Rough figures, taken from calculations and perturbed at random.

The lowest energy found relative to the nearest-neighbour configuration for defects 4.5 Å apart in charge state +1 obtained with approximate r2SCAN meta-GGA for a Ge-on-Ga substitution next to a B-on-Ga substitution in GaN is about 0.0 eV.
Density functional theory with approximate HSE06 hybrid DFT puts the E_bind for neutral defects (positive = bound) for a S-site vacancy next to a N-on-S substitution in 2H-MoS2 (P63/mmc) at 1.40 eV.
For a system consisting of the Ag(111)/1L-phosphorene junction, the approximate r²SCAN+rVV10 work of adhesion W_adh for rigid separation is 1.00 J/m^2.
The approximate HSE06 hybrid DFT data give the E_bind for neutral defects (positive = bound) for a B-site vacancy next to a C-on-B substitution in h-BN (P63/mmc) (remark: v_B can rearrange into a lower defect) as 4.58 eV.
Within approximate HSE06 with spin–orbit coupling, the CBM of In0.4375Al0.5625Sb relative to InAs0.3125Sb0.6875 for InAs0.3125Sb0.6875/In0.4375Al0.5625Sb on AlSb(110) comes to 0.9 eV.
For N on O's site next to Sb on Sn's site in rutile SnO2 (P42/mnm), approximate r2SCAN meta-GGA gives the lowest energy found relative to the nearest-neighbour configuration for defects 4.67 Å apart in charge state 0 as 0.34 eV.
Method: approximate r²SCAN with HSE06 band edges; property: n-SBH; structure: Nb3Au on Ga2AsP(001) (remark: this method failed its lab check); value: about 1.09 eV.
